- triclinic SnV16S24 (space group #2): ML-r2SCAN B0 64 GPa
- MgNi3As4RuRh3O24 (space group I-4m2): ML-r2SCAN B0 180 GPa
- cubic Ba2Mg4MnMoO10 (space group #225): ML-r2SCAN+rVV10 B0 143 GPa
- orthorhombic CaTiNi4In2 (space group #25): ML-r2SCAN B0 95 GPa
- TiSiCuZn (space group F-43m): ML-r2SCAN B0 140 GPa
- monoclinic Ti2FeNi2F15 (space group #4): ML-r2SCAN+U+rVV10 B0 50 GPa
- Ca7Mn8Si17O48 (space group P-1): ML-r2SCAN+U B0 113 GPa
- hexagonal LaTi6Cu2Ge7Pd11 (space group #189): ML-r2SCAN B0 155 GPa
- monoclinic Mo3As4WO20 (space group #15): ML-r2SCAN+U B0 45 GPa
- trigonal SrFe2O6 (space group #162): ML-r2SCAN B0 118 GPa
- cubic Ba2SnBiO6 (space group #225): ML-r2SCAN B0 138 GPa
- triclinic Ca2Cr2IrWO8 (space group #2): ML-r2SCAN+U B0 174 GPa
- orthorhombic Y2OF3 (space group #74): ML-r2SCAN+U B0 108 GPa
- orthorhombic SrZnAl2S5 (space group #18): ML-r2SCAN B0 45 GPa
- alpha-gadolinium metaborate: ML-PBEsol B0 120 GPa
- tetragonal Sr3Y2Mg20Rh10 (space group #76): ML-r2SCAN B0 65 GPa